Throughout this document, values are a machine-learned model's estimates of what the named functional would produce, not calculations or measurements. Some random noise has been added.

For Sn at a site normally held by Ge at the CoSi2 (fluorite type)/Ge (111) interface (remark: an idealized interface), the segregation energy (minimum dopant energy over interface sites minus its energy within the semiconductor) expected from estimated r2SCAN is about -0.3 eV.
For interstitial Cl at the interface of Ge (110) with an overlayer of Nb3Ga (remark: an idealized interface), estimated r2SCAN gives the interface segregation energy (referenced to the dopant inside the semiconductor, negative if the best interface site attracts it) as -2.1 eV.
Question: For vanadium at an interstitial site at the junction of a-SrO and SiGe (001) (remark: an idealized interface; a learned potential made the glass), what is the bulk-to-interface transfer energy (dopant energy at the best interface site minus that in the semiconductor) in estimated r2SCAN? Answer: -2.2 eV.
This section concerns an interstitial O atom at the Si (001) face beneath a layer of WGe2 (remark: an idealized interface), whose bulk-to-interface transfer energy (dopant energy at the best interface site minus that in the semiconductor) in estimated r2SCAN is -0.4 eV.
System: the B_Si substitutional defect located at the Si (111)/LaB6 boundary (remark: an idealized interface); functional: estimated r2SCAN; energy of segregation (dopant at the optimal interface site minus dopant in the semiconductor): -0.9 eV.
Checked the estimated r2SCAN dopant segregation energy (best interface site relative to the semiconductor interior, negative if the interface is preferred) for the Ag_i defect at the junction of ZrSi2 and Ge (001) (remark: an idealized interface) and got -1.8 eV.
When the Sr5Si3/SiGe (001) heterointerface hosting C at a site normally held by Si (remark: an idealized interface) is treated with estimated r2SCAN, the segregation energy (energy change on moving the dopant from inside the semiconductor to its most stable interface site) is -0.31 eV.
Turning to one Ga atom in place of a host Si atom at the boundary between Si (001) and a film of a-Sc0.6La0.4O1.5 (remark: an idealized interface; a learned potential made the glass), the estimated r2SCAN segregation energy (minimum dopant energy over interface sites minus its energy within the semiconductor) amounts to 0.2 eV.
For Pd at an interstitial site where W5Si3 meets Si (111) (remark: an idealized interface), the segregation energy per dopant atom at the estimated r2SCAN level of theory is -1.6 eV.
Entry for one Se atom in place of a host Si atom located at the Si (001)/a-Al2Mg2O5 boundary (remark: an idealized interface; a learned potential made the glass): estimated r2SCAN best-site segregation energy (interface minus semiconductor interior) = about -1.1 eV.
For the bulk-to-interface segregation energy for the S interstitial where a-Al0.8Y0.2O1.5 meets Ge (001) (remark: an idealized interface; a learned potential made the glass), the estimated r2SCAN value is -2.0 eV.
